Neural-network predictions:

ML-DFT-r2SCAN predicts that Hf3In3Ga5Co (Imm2, #44) has a phonon-limited resistivity at 300 K of 36 μΩ cm.

ML-DFT-r2SCAN gives IrPdSn2 (Pmmm, #47) a phonon-limited resistivity at 300 K of 12 μΩ cm.

ML-DFT-r2SCAN gives Y2HfO3 (Immm) a phonon-limited resistivity at 300 K of 43 μΩ cm.

ML-DFT-r2SCAN gives Nb4GaC3 (P63/mmc, #194) a phonon-limited resistivity at 300 K of 37 μΩ cm.

ML-PBEsol+SOC predicts that PtZn (P4/mmm, #123) has a phonon-limited resistivity at 300 K of 3.7 μΩ cm.

ML-DFT-r2SCAN gives La7Al4B36 (I4/mmm, #139) a phonon-limited resistivity at 300 K of 17 μΩ cm.

ML-DFT-r2SCAN gives Er2Mg2Ir (I4/mmm, #139) a phonon-limited resistivity at 300 K of 14 μΩ cm.

ML-DFT-r2SCAN predicts that CuLaSn (I4/mmm, #139) has a phonon-limited resistivity at 300 K of 56 μΩ cm.

ML-DFT-r2SCAN gives Y16Ge9Te3As4 (P-6m2, #187) a phonon-limited resistivity at 300 K of 62 μΩ cm.

ML-DFT-PBEsol gives Mg2Ti2V3W2C5 (P3m1, #156) a phonon-limited resistivity at 300 K of 33 μΩ cm.

ML-DFT-r2SCAN predicts that CaHfAu2 (Fm-3m, #225) has a phonon-limited resistivity at 300 K of 33 μΩ cm.

ML-DFT-r2SCAN predicts that Ti14Mn3Fe33Si17 (P3m1, #156) has a phonon-limited resistivity at 300 K of 78 μΩ cm.

ML-DFT-r2SCAN gives V4Mn3C2 (P3m1, #156) a phonon-limited resistivity at 300 K of 60 μΩ cm.

ML-DFT-r2SCAN gives Y2Zr3CN4 (R3m, #160) a phonon-limited resistivity at 300 K of 19 μΩ cm.

ML-PBEsol+SOC gives CoSbS (Cmce) a phonon-limited resistivity at 300 K of 52 μΩ cm.

ML-DFT-r2SCAN predicts that Cr2C3 (Cmcm, #63) has a phonon-limited resistivity at 300 K of 30 μΩ cm.

ML-DFT-PBEsol gives Y2SnGePd4N2 (Amm2, #38) a phonon-limited resistivity at 300 K of 38 μΩ cm.

ML-DFT-r2SCAN gives V2WPd (Cmmm, #65) a phonon-limited resistivity at 300 K of 25 μΩ cm.

ML-DFT-r2SCAN gives CaMgAg2 (R-3m, #166) a phonon-limited resistivity at 300 K of 9 μΩ cm.

ML-DFT-r2SCAN predicts that Zr6Zn5Al (Immm, #71) has a phonon-limited resistivity at 300 K of 61 μΩ cm.

ML-PBEsol+SOC gives Ta3Al18Re16Ge20 (P-4m2, #115) a phonon-limited resistivity at 300 K of 76 μΩ cm.

ML-DFT-r2SCAN gives Ba8ZrTa6Se3O21 (Pm-3m, #221) a phonon-limited resistivity at 300 K of 33 μΩ cm.

ML-DFT-r2SCAN gives Zr2Ir2In (P4/mbm) a phonon-limited resistivity at 300 K of 45 μΩ cm.

ML-DFT-r2SCAN gives Zn3Ge3N4 (P-3m1) a phonon-limited resistivity at 300 K of 30 μΩ cm.

ML-DFT-r2SCAN predicts that ThCu2 (P63/mmc, #194) has a phonon-limited resistivity at 300 K of 47 μΩ cm.

ML-DFT-r2SCAN predicts that Y4Zr4N7 (P2/m, #10) has a phonon-limited resistivity at 300 K of 38 μΩ cm.

ML-DFT-r2SCAN predicts that Ge3Zn (Imm2) has a phonon-limited resistivity at 300 K of 32 μΩ cm.

ML-PBEsol+SOC predicts that Lu2AlGa10Co (P4/mmm, #123) has a phonon-limited resistivity at 300 K of 21 μΩ cm.

ML-DFT-r2SCAN gives Sc3GeSe2 (Immm, #71) a phonon-limited resistivity at 300 K of 20 μΩ cm.

ML-DFT-PBEsol predicts that Cu2Ni2Te10Ir3Au3 (P4/mbm, #127) has a phonon-limited resistivity at 300 K of 77 μΩ cm.

ML-PBEsol+SOC gives TiV2Te6 (C2/m) a phonon-limited resistivity at 300 K of 120 μΩ cm.

ML-PBEsol+SOC gives Sc4Al2ReP2Pt2 (Cmc21, #36) a phonon-limited resistivity at 300 K of 78 μΩ cm.